Estimates for ideal, clean interfaces

chromium aluminum carbide (0001)/niobium diselenide (0001) interface by ML-r²SCAN+rVV10 → work of separation per unit area 2.7 J m-2
HfIr3(100)/Ba5Sb4(100) interface by ML-r²SCAN+rVV10 (remark: this method failed a lab check: work of separation) → work of separation per unit area 3.05 J m-2
platinum diselenide (0001)/titanium diantimonide (101) interface by ML-r²SCAN+rVV10 → work of separation per unit area 0.72 J m-2
CaAg(010)/fcc cobalt(110) interface by ML-r²SCAN+rVV10 → work of separation per unit area 2.2 J m-2
yttrium dodecaboride (111)/CoSn(20-21) interface by ML-r²SCAN+rVV10 → work of separation per unit area 3.43 J m-2
Ti6Ge5(011)/diyttrium carbide (0001) interface by ML-r²SCAN+rVV10 → work of separation per unit area 2.43 J m-2
holmium monosulfide (100)/hafnium pentatelluride (010) interface by ML-r²SCAN+rVV10 → work of separation per unit area 0.71 J m-2
ZrNi3(10-11)/AlGaN2(010) [wurtzite (10-10)] interface by ML-r²SCAN+rVV10 (remark: this method failed a lab check: work of separation) → work of separation per unit area 2.84 J m-2
AuSn4(010)/ruthenium aluminide (100) interface by ML-r²SCAN+rVV10 → work of separation per unit area 4.12 J m-2
Sr2GeSe4(010)/gadolinium stannate (110) interface by ML-r²SCAN+rVV10 → work of separation per unit area 0.83 J m-2
zirconium monosilicide (010)/silver(100) interface by ML-r²SCAN+rVV10 → work of separation per unit area 2.2 J m-2
sodium peroxide (0001)/RbHoO2(0001) interface by ML-r²SCAN+rVV10 → work of separation per unit area 0.32 J m-2
zirconium dodecaboride (110)/hafnium(10-10) interface by ML-r²SCAN+rVV10 → work of separation per unit area 5.12 J m-2
barium magnesium fluoride (010)/thorium tetrachloride (101) interface by ML-r²SCAN+rVV10 → work of separation per unit area 0.41 J m-2
Nb6C5(021)/ZrMo2(111) interface by ML-r²SCAN+rVV10 → work of separation per unit area 4.87 J m-2
Sr2Ru3O10(100)/Cu2HgSiS4(010) interface by ML-r²SCAN+rVV10 (remark: this method failed a lab check: work of separation) → work of separation per unit area 0.51 J m-2
CuAu(101) bonded to osmium dioxide (101) (rutile type) by ML-r²SCAN+rVV10 (remark: this method has passed no lab check, and failed one on pairs that react) → interface separation energy 1.62 J m-2
LaMg3(111)/potassium fluoride (100) interface by ML-r²SCAN+rVV10 (remark: this method failed a lab check: work of separation) → work of separation per unit area 0.48 J m-2
YZn(100)/strontium titanate (100) interface by ML-r²SCAN+rVV10 (remark: this method failed a lab check: work of separation) → work of separation per unit area 2.48 J m-2
NiSi3P4(100)/orthorhombic bismuth vanadate (010) interface by ML-r²SCAN+rVV10 → work of separation per unit area 0.51 J m-2
titanium(10-10)/magnesium pyrovanadate (001) interface by ML-r²SCAN+rVV10 (remark: this method failed a lab check: work of separation) → work of separation per unit area 2.29 J m-2
dinickel silicide (100)/nickel disilicide (110) interface by ML-r²SCAN+rVV10 → work of separation per unit area 3.12 J m-2
I4/mcm Ta5Ge3(110) on P4/mmm K2PdCl4(100) by ML-r²SCAN+rVV10 (remark: this method failed a lab check: work of separation) → work of separation per unit area 1.35 J m-2
titanium ditelluride (0001)/zinc metagermanate (0001) interface by ML-r²SCAN+rVV10 (remark: this method failed a lab check: work of separation) → work of separation per unit area 0.41 J m-2